## Y2NiAuGa (P4/mmm)
ML-r2SCAN results
predicted energy gap: 0.00 eV

## Ga2GeO5 (P-1)
ML-r2SCAN+U results
remark: without LO-TO splitting
top zone-centre optical mode: 850 1/cm

## Ca2MgAgN (P4/mmm)
ML-r2SCAN results
electron-phonon resistivity at 300 K: 19.8 μΩ-cm

## Re2P contact to Ga2AsP(001)
ML-r2SCAN with HSE06 band edges results
remark: this method failed a lab check
ΦBn: 1.07 eV

## SrCa2Ge6 (P6/mmm)
ML-r2SCAN results
formation energy per atom: -0.41 eV/atom

## ZnRuF7 (P-3)
ML-r2SCAN results
εs: 6.6

## Ba2OF2 (Ibam)
ML-r2SCAN results
mh*: 5.7 m_0

## ScRuPdSn (F-43m), (100) surface
ML-r2SCAN results
work function φ: 3.99 eV

## NiB contact to AlGaAs2(110)
ML-r2SCAN with HSE06 band edges results
remark: this method failed a lab check
ΦBn: 0.84 eV

## Fr4Sb (Imma)
ML-r2SCAN results
ωp: 1.16 eV

## Nb9Ge19C72 glass (at.%)
ML-r2SCAN results
remark: a learned potential made the glass
formation energy E_f: 0.30 eV/atom

## Ca(OH)2 (P-3m1)
ML-r2SCAN results
optical permittivity ε_opt: 2.57

## MgMn7Nb8Sb2S14 (P1)
ML-r2SCAN results
shear modulus: 46.2 GPa

## Zn0.4375Hg0.5625Se–Al0.625In0.375As heterointerface grown on GaSb(110)
ML-HSE06 + spin-orbit coupling results
remark: this method failed a lab check
valence band offset of the first layer with respect to the second layer: -0.27 eV

## C13H10Cl2N2O3 (P-1)
ML-r2SCAN+rVV10 results
mh*: 8.5 m_0

## Pb(100)/1L antimonene junction
ML-r2SCAN+rVV10 with HSE06 band edges results
remark: this method failed a lab check
ΦBn: 0.68 eV

## Sn27Te73 glass (at.%)
ML-r2SCAN+rVV10 results
remark: a learned potential made the glass
formation energy E_f: -0.01 eV/atom

## BaTiO3 (R3m), F_O defect
ML-r2SCAN with HSE06 band edges results
remark: further charges may be stable
trap level Et − Ev (+/0): 3.50 eV

## C17H16O4S (Cc)
ML-HSE06 results
predicted energy gap: 4.11 eV

## Nb2O5–HfO2–SrO glass (27.4 mol% Nb2O5, 48.4 mol% HfO2, 24.2 mol% SrO)
ML-r2SCAN+rVV10 results
remark: a learned potential made the glass
dens.: 6.17 g cm⁻³

## V3AuC2 (R-3m), (01-12) slab
ML-RPBE results
RPBE Ead(OH): -0.99 eV

## Ca2CuZn2AsP2 (P63mc), As_P defect
ML-HSE06 results
remark: further charges may be stable
acceptor ionization energy (0/-): 0.97 eV

## amorphous SiO2/HfO2 with an oxide layer of 75% Nb and 25% La
ML-r2SCAN results
remark: a learned potential made the glass; this method failed a lab check; the HfO2 is largely crystalline
Vt shift: -0.280 V

## film of Na(110) on corundum-structured Al2O3(01−12)
ML-r2SCAN+rVV10 with HSE06 band edges results
ΦBn: 2.90 eV

## Sc16ZnSiSb4 (C2/c), (010) surface
ML-r2SCAN+rVV10 results
surface energy γ: 1.35 J/m^2

## Na3B7O12 (F-43c)
ML-r2SCAN results
remark: without LO-TO splitting
top zone-centre optical mode: 1417 1/cm

## PaSBr3 (C2/m), (010) slab, from the bulk band edges
ML-HSE06 results
ionization potential: 7.37 eV

## Ge33Si7Te22Se38 glass (at.%)
ML-r2SCAN+D3 results
remark: a learned potential made the glass
predicted bandgap without tail states: 1.32 eV

## SnF3(100) with a RbLaS2(0001) overlayer
ML-r2SCAN+rVV10 with HSE06 band edges results
valence band offset of the film with respect to the substrate: 2.98 eV

## Sr3Al4Pt4 (Immm)
ML-r2SCAN results
predicted energy gap: 0.00 eV

## K2AgGaF6 (Fm-3m)
ML-r2SCAN and HSE06 results
εs: 8.7

## Co3Sc in contact with a-ZrO2, interfacial oxygen 4.5 nm⁻²
ML-r2SCAN results
remark: a learned potential made the glass
unrelaxed interfacial separation energy per unit area: 3.88 J/m^2